Estimates, from a fitted model

ML-estimated melting point T_m [K]:
Cs5 Cu3 F11 is 880
Ge5 O24 Zn14 is 1700
HoCd is 1500
Nb1.0152Ta0.1128Se2 is 1600
PtHg3 is 740
lead tetraiodide is 520
RbSrBr3 (Pnma) is 940
Br1 C1 is 570
Cl6 Cs3 Sm1 is 1100
Ge2 O11 Rb10 Si1 is 1100
Zn(SbF6)F is 770
Bi1 I11 K4 La2 S1 is 840
Ga2 Se6 Sn1 Sr1 is 1100
Bi1 F6 K2 Na1 is 990
Ba2 O4 Te1 is 1500
Cd1 Mg6 Pd3 is 1000
Ce2NI3 (Ibam) is 1400
scandium tribromide is 1000
Br6 Cs3 Eu1 is 930
Ca0.57Ba0.43F2 is 1500
F10 Hf2 Ni1 is 1300
CrCu(AsS3)2 is 890
Bi3 K6 Nb1 O13 Zn3 is 1200
Bi1 O6 P1 Sr2 (No. 36) is 1500